- AgCo$_{2}$O$_{4}$ (C2/m, No. 12): ML-HSE06 formation energy -0.85 eV/atom